Machine-learning estimates, not calculations

Within ML-estimated r²SCAN+rVV10, Ru$_5$Si$_3$ (010) grown on Ba$_2$SnO$_4$ (001) (remark: this method failed a lab check: work of separation) is found to have a work of separation per unit area of 1.49 J m-2.
Sb$_2$Te (0001) grown on Nb$_2$O$_5$ (100) was studied in ML-estimated r²SCAN+rVV10 (remark: this method failed a lab check: work of separation), where its work of separation per unit area equals 0.32 J m-2.
Within ML-estimated r²SCAN+rVV10, Fd-3m Si(100) on Pnnm InS(100) is found to have a work of separation per unit area of 1.62 J m-2.
Os (0001) grown on MgAu (110) was studied in ML-estimated r²SCAN+rVV10, where its work of separation per unit area equals 3.08 J m-2.
Within ML-estimated r²SCAN+rVV10, LaGa$_2$ (10$\bar{1}$2) grown on BaSnO$_3$ (100) (remark: this method failed a lab check: work of separation) is found to have a work of separation per unit area of 2.74 J m-2.
Tb (0001) grown on CaIr$_2$P$_2$ (10$\bar{1}$0) was studied in ML-estimated r²SCAN+rVV10 (remark: this method failed a lab check: work of separation), where its work of separation per unit area equals 3.09 J m-2.
Within ML-estimated r²SCAN+rVV10, CoAl (110) deposited on Mo-terminated Mo$_3$Si (110) (remark: this method has passed no lab check, and failed one on pairs that react) is found to have an interface separation energy of 4.49 J m-2.
Within ML-estimated r²SCAN+rVV10, NbIr (101) grown on SiO$_2$ (101) [P4$_1$2$_1$2] (remark: this method failed a lab check: work of separation) is found to have a work of separation per unit area of 2.92 J m-2.
Within ML-estimated r²SCAN+rVV10, B$_6$As (10$\bar{1}$1) grown on ZnSnSb$_2$ (110) is found to have a work of separation per unit area of 2.31 J m-2.
Within ML-estimated r²SCAN+rVV10, Pm-3m LuMg(110) on Pnma CaH2(100) (remark: this method failed a lab check: work of separation) is found to have a work of separation per unit area of 1.4 J m-2.
SrNb$_6$O$_{16}$ (010) grown on Tb$_2$O$_2$Te (102) was studied in ML-estimated r²SCAN+rVV10, where its work of separation per unit area equals 1.72 J m-2.
Within ML-estimated r²SCAN+rVV10, SrHfO$_3$ (001) grown on BeS (110) is found to have a work of separation per unit area of 1.84 J m-2.
Within ML-estimated r²SCAN+rVV10, WP$_2$ (021) grown on CuSe$_2$ (010) is found to have a work of separation per unit area of 0.63 J m-2.
Al (110) grown on SrF$_2$ (111) was studied in ML-estimated r²SCAN+rVV10 (remark: this method failed a lab check: work of separation), where its work of separation per unit area equals 0.44 J m-2.
Within ML-estimated r²SCAN+rVV10, BeF$_2$ (10$\bar{1}$0) grown on ZrSiO$_4$ (110) is found to have a work of separation per unit area of 1.66 J m-2.
Hf$_5$Al$_3$N (10$\bar{1}$0) grown on PtSb (10$\bar{1}$0) was studied in ML-estimated r²SCAN+rVV10, where its work of separation per unit area equals 2.71 J m-2.
Within ML-estimated r²SCAN+rVV10, Pm (0001) grown on NdGa$_2$ (10$\bar{1}$1) is found to have a work of separation per unit area of 2.35 J m-2.
Within ML-estimated r²SCAN+rVV10, MgB$_2$ (10$\bar{1}$0) grown on AlInAs$_2$ (001) [zincblende (100)] (remark: this method failed a lab check: work of separation) is found to have a work of separation per unit area of 1.54 J m-2.
Within ML-estimated r²SCAN+rVV10, Pm-3m SrHg(110) on Fm-3m TaC(100) is found to have a work of separation per unit area of 1.39 J m-2.
R-3m Ba2NF(10-14) on Fddd Sc2Te3(001) was studied in ML-estimated r²SCAN+rVV10, where its work of separation per unit area equals 0.98 J m-2.
Y$_3$Ge$_5$ (011) grown on TaB (111) was studied in ML-estimated r²SCAN+rVV10, where its work of separation per unit area equals 2.99 J m-2.
Pt (111) grown on TaNi$_2$ (001) was studied in ML-estimated r²SCAN+rVV10, where its work of separation per unit area equals 4.62 J m-2.
Within ML-estimated r²SCAN+rVV10, Mg$_3$Sb$_2$ (01$\bar{1}$1) grown on Cu$_2$CdSnTe$_4$ (001) is found to have a work of separation per unit area of 0.32 J m-2.
CoSn (0001) grown on Bi$_2$Te$_3$ (0001) was studied in ML-estimated r²SCAN+rVV10 (remark: this method failed a lab check: work of separation), where its work of separation per unit area equals 1.1 J m-2.
Within ML-estimated r²SCAN+rVV10, P63/mmc Ru2B3(10-11) on Fm-3m LaSe(100) is found to have a work of separation per unit area of 2.2 J m-2.
Within ML-estimated r²SCAN+rVV10, Nb$_3$Ge (111) grown on BaMg$_2$Bi$_2$ (0001) (remark: this method failed a lab check: work of separation) is found to have a work of separation per unit area of 1.87 J m-2.
Cu$_2$ZnSnS$_4$ (100) grown on BaSb$_2$O$_6$ (10$\bar{1}$2) was studied in ML-estimated r²SCAN+rVV10, where its work of separation per unit area equals 1.09 J m-2.
Within ML-estimated r²SCAN+rVV10, Cr$_3$C (010) grown on Ni$_3$C (01$\bar{1}$2) is found to have a work of separation per unit area of 6.44 J m-2.
ScS (100) grown on FeNi (101) was studied in ML-estimated r²SCAN+rVV10, where its work of separation per unit area equals 1.87 J m-2.
Within ML-estimated r²SCAN+rVV10, InPS$_4$ (100) grown on InN (11$\bar{2}$0) is found to have a work of separation per unit area of 0.71 J m-2.
Li$_2$O (111) grown on hexagonal CdS (0001)B was studied in ML-estimated r²SCAN+rVV10, where its work of separation per unit area equals 0.74 J m-2.
Within ML-estimated r²SCAN+rVV10, Cu (001) deposited on NbB (010) (remark: this method has passed no lab check, and failed one on pairs that react) is found to have an interface separation energy of 3.61 J m-2.